compound, method, remark, result
"InGaAs (In fraction 0.0625)/GaAsSb (Sb fraction 0.3125) heterojunction, strained to InP (110)", ML-HSE06 + SOC, this method failed a lab check, electron barrier from In0.0625Ga0.9375As into GaAs0.6875Sb0.3125 0.2 eV
"AlGaAs (Al fraction 0.8125)/AlGaSb (Al fraction 0.125) heterojunction, strained to GaSb (001)", ML-HSE06 + SOC, this method failed a lab check, electron barrier from Al0.8125Ga0.1875As into Al0.125Ga0.875Sb 0.3 eV
"InAsP (P fraction 0.0625)/CdS heterojunction, strained to InP (001)", ML-HSE06 + SOC, this method failed a lab check, electron barrier from InAs0.9375P0.0625 into CdS 0.2 eV
"GaAsP (P fraction 0.5625)/AlAsP (P fraction 0.5) heterojunction, strained to Al0.5625Ga0.4375As (001)", ML-HSE06 + SOC, this method failed a lab check, electron barrier from GaAs0.4375P0.5625 into AlAs0.5P0.5 -0.4 eV
"SiGe (Ge fraction 0.34375)/SiGe (Ge fraction 0.125) heterojunction, strained to Ge (001)", ML-HSE06 + SOC, this method failed a lab check, electron barrier from Si0.65625Ge0.34375 into Si0.875Ge0.125 -0.2 eV
"ZnCdSe (Zn fraction 0.1875)/GaAsSb (Sb fraction 0.3125) heterojunction, strained to InP (001)", ML-HSE06 + SOC, this method failed a lab check, electron barrier from Zn0.1875Cd0.8125Se into GaAs0.6875Sb0.3125 0.3 eV
"GaAs/Al0.75Ga0.25As0.5625Sb0.4375 heterojunction, strained to InP (001)", ML-HSE06 + SOC, this method failed a lab check, electron barrier from GaAs into Al0.75Ga0.25As0.5625Sb0.4375 0.7 eV
"InGaAs (In fraction 0.625)/InAlSb (In fraction 0.125) heterojunction, strained to InP (001)", ML-HSE06 + SOC, this method failed a lab check, electron barrier from In0.625Ga0.375As into In0.125Al0.875Sb 0.9 eV
"GaAsSb (Sb fraction 0.9375)/InGaSb (In fraction 0.1875) heterojunction, strained to GaSb (001)", ML-HSE06 + SOC, this method failed a lab check, electron barrier from GaAs0.0625Sb0.9375 into In0.1875Ga0.8125Sb 0.0 eV
GaAs0.5625P0.4375/Al0.0625Ga0.9375As0.75P0.25 on GaAs(110), ML-HSE06 + SOC, this method failed a lab check, electron barrier from GaAs0.5625P0.4375 into Al0.0625Ga0.9375As0.75P0.25 0.0 eV
"In0.9375Ga0.0625P0.4375Sb0.5625/InGaAs (In fraction 0.9375) heterojunction, strained to GaSb (110)", ML-HSE06 + SOC, this method failed a lab check, electron barrier from In0.9375Ga0.0625P0.4375Sb0.5625 into In0.9375Ga0.0625As -0.6 eV
"AlGaN (Al fraction 0.375)/CdZnO (Cd fraction 0.25) heterojunction, strained to ZnO (10−10)", ML-HSE06 + SOC, this method failed a lab check, electron barrier from Al0.375Ga0.625N into Cd0.25Zn0.75O -1.2 eV
"InGaAs (In fraction 0.0625)/AlGaAs (Al fraction 0.875) heterojunction, strained to GaAs (110)", ML-HSE06 + SOC, this method failed a lab check, electron barrier from In0.0625Ga0.9375As into Al0.875Ga0.125As 0.2 eV
"AlGaSb (Al fraction 0.875)/InAs heterojunction, strained to InP (001)", ML-HSE06 + SOC, this method failed a lab check, electron barrier from Al0.875Ga0.125Sb into InAs -1.1 eV
"In0.375Ga0.625As0.4375Sb0.5625/InAlP (In fraction 0.6875) heterojunction, strained to In0.4375Ga0.5625P (001)", ML-HSE06 + SOC, this method failed a lab check, electron barrier from In0.375Ga0.625As0.4375Sb0.5625 into In0.6875Al0.3125P 0.4 eV
"Ge/SiGe (Ge fraction 0.40625) heterojunction, strained to Ge (110)", ML-HSE06 + SOC, this method failed a lab check, electron barrier from Ge into Si0.59375Ge0.40625 -0.2 eV